Estimates, from a fitted model

# ML-estimated coefficient of thermal conductivity [W/(m K)]; ML-estimated incompressibility [GPa]; ML-estimated mean atomic volume [Å³]
Sc2Te4Zn, 1.5, 43.3, 29.0
BaCaMgP2, 1.8, 47.2, 26.5
Y0.82Eu0.18Pd3S4, 3.2, 110, 18.39
AuCuS, 1.2, 64, 18.17
AsCrTi, 5.3, 143, 14.47
Se10Sr4Zr3, 0.9, 59, 27.0
LiY0.33Lu0.67F4, 4.0, 85, 11.71
ClH3Mn2O3, 2.7, 43.1, 11.70
cadmium germanium nitride, 21, 164, 13.06
KY(SO4)2, 2.5, 46.8, 13.39
FeGd3S6, 1.4, 73, 21.5
I5Ta, 0.69, 11.2, 38.6
cubic Hg0.94Zn0.06Se (No. 216), 1.0, 54, 27.9
Br11Si2Tm, 0.59, 10.6, 34.0
Ca4GdO10Y3, 1.8, 123, 14.39
KTl2Br3, 0.40, 16.0, 34.7